Estimates, from a fitted model

For each compound: ML-estimated thermal conductivity [W/(m K)]; ML-estimated Debye temperature θ_D [K]; ML-estimated formation enthalpy [eV atom⁻¹]; ML-estimated melting point [K]; ML-estimated mean atomic volume [Å³]
Cs₃Lu₃MgS₉Si = 0.81, 205, -1.87, 1571, 27.2
Al₀.₃Ga₁.₇NiO₄ = 4.53, 569, -2.12, 1964, 10.03
SrAg2SnS4 = 0.63, 196, -0.86, 1168, 23.6
Tb₀.₅₆Eu₃.₄₄Bi₃ = 1.29, 160, -1.12, 1700, 35.1
Ag₅KSe₃ = 0.250, 160, -0.37, 1079, 23.1
SmEuO3 = 3.67, 380, -3.64, 2468, 14.67
BaH4SO6 = 1.08, 292, -1.75, 714, 11.44
Al₃Mo₂O₂₄Sm₉ = 1.68, 431, -3.42, 2004, 13.15
H₂Zn = 5.01, 326, 0.04, 417, 11.14
Tb2MgFe2O7 = 4.23, 498, -2.89, 1902, 11.59
AgO₂S = 0.88, 202, -0.87, 649, 15.12
Cu₃NbS₃.₄₇Se₀.₅₃ = 2.83, 287, -0.69, 1382, 20.4
Ca₃Sb₅Ta = 6.4, 233, -0.76, 1489, 26.7
CsNi2S2 = 3.60, 198, -0.76, 1278, 21.5
BiEu₂La₄LiS₁₀ = 0.89, 257, -2.11, 1642, 23.9
C2/m Sc1.29Yb0.71Si2O7 = 5.2, 585, -3.52, 2149, 11.92
Pt0.05Zr0.95Sb0.95 = 7.0, 305, -0.91, 1951, 23.2
Sc₀.₉₄Al₀.₀₆F₃ = 7.9, 485, -4.22, 1732, 15.77
Cs2Rb2ZrMo2O10 = 0.99, 241, -2.46, 1324, 19.56
Ti₀.₆₁SbZr₀.₃₉Co = 13.2, 399, -0.70, 1749, 17.62
Cs3La2Br9 = 0.50, 136, -2.26, 1007, 37.9
Nd₂O₆RbTa = 1.49, 347, -3.33, 2249, 15.63
Cs₂Hg₉K₆S₁₃ = 0.454, 151, -0.77, 981, 27.9
HfGaPt = 5.3, 280, -0.98, 1872, 17.05